All results below come from a machine-learned surrogate that estimates what the named method would give; none is a calculation or measurement. Some random noise has been added.

What does ML-predicted r2SCAN give for the relaxed separation energy per unit area of an interface holding O at 0.14 monolayer coverage between Au(111) and O-ended delafossite-type PtCoO2(0001) (remark: not checked against measurements)? about 0.3 J/m2.
The ML-predicted r2SCAN+rVV10 number for the work of adhesion (energy per area to part the interface into relaxed surfaces, leaving the impurity where the energy is lower) of 4H-type SiC(10-10) covered first with N at a coverage of 0.15 ML and then with Rh(001) (remark: this method failed its lab check) is 3.83 J/m².
The ML-predicted r2SCAN result for the relaxed work of separation of the Ni(001)/N-ended ε-TaN-type TaN(11-21) boundary decorated with 5.7e14 O atoms per square centimetre (remark: not checked against measurements) is 1.9 J/m².
The ML-predicted r2SCAN result for the relaxed separation energy per unit area of Ta3N5(110) (pseudobrookite structure) covered first with H at 3.6 atoms per nm² and then with Mo(110) (remark: not checked against measurements) is about 1.7 J/m².
The interfacial work of separation (both surfaces relaxed, impurity retained by the one that binds it more strongly) obtained with ML-predicted r2SCAN for an overlayer of Pb(001) on MnP-type NiSi(011) with 12.6 atoms of F per square nanometre at the buried interface (remark: not checked against measurements) is 0.3 J/m².
Using ML-predicted r2SCAN, we find that the relaxed work of separation (cost per unit area of detaching the film, with the impurity on the more favourable face) for Nb(110) deposited over C impurities at 3.2e14 cm⁻² on TiO2-ended cubic perovskite-type BaTiO3(001) (remark: not checked against measurements) is 2.81 J/m2.
Density functional theory with ML-predicted r2SCAN puts the impurity-modified work of separation for Rh(111) on Ga2O3(010) (β-gallia structure) with N at a coverage of 1/4 ML between them (remark: not checked against measurements) at 1.1 J/m².
Based on ML-predicted r2SCAN+rVV10, the work of separation for the Li(110)/Nb-ended NbB2(0001) (aluminium diboride structure) junction incorporating H at a coverage of 0.60 ML (remark: this method has passed no lab check, and failed one on pairs that react) is estimated at 2.0 J/m2.
Question: For an overlayer of In(101) on Ta-ended Ta2N(0001) (ε-Fe2N structure) with a sheet density of 1.2e15 Cl atoms per cm² at the buried interface (remark: not checked against measurements), what is the relaxed interfacial work of separation in ML-predicted r2SCAN? Answer: about 0.01 J/m².
For a system consisting of a layer of Ag(111) on a substrate of ζ-Fe2N-type W2C(101) with O at a coverage of 2/3 ML sandwiched between them (remark: this method has passed no lab check, and failed one on pairs that react), the ML-predicted r2SCAN+rVV10 relaxed work of adhesion is 0.9 J/m2.
The value we adopt for the ML-predicted r2SCAN+rVV10 relaxed separation energy per unit area of the TiAl(101)/TaB(111) (CrB structure) junction incorporating Mg at 5.5 atoms per nm² (remark: this method has passed no lab check, and failed one on pairs that react) is 1.9 J/m².
